ML estimates for known or invented materials (not simulated directly):

ML-HSE06 with spin–orbit coupling run on Zn0.375Mg0.625S0.5Te0.5/GaAs0.5Sb0.5 on In0.125Al0.875Sb(001) (remark: this method failed a lab check) finished: electron barrier from the first layer into the second = -0.85 eV
ML-DFT (r2SCAN) run on FeCaPO [P4/nmm, No. 129] finished: shear modulus = 46.4 GPa
ML-DFT (r2SCAN) run on calcium tantalum vanadium oxide (CaTa₂V₂O₁₁) [R3̄m, No. 166], tantalum–vanadium anti-site defect pair, charge: 0 finished: energy to exchange two nearby atoms = 1.75 eV
ML-DFT (r2SCAN) run on actinium hafnium oxide (Ac₂HfO₅) [Pnma, No. 62] finished: static dielectric constant = 17.8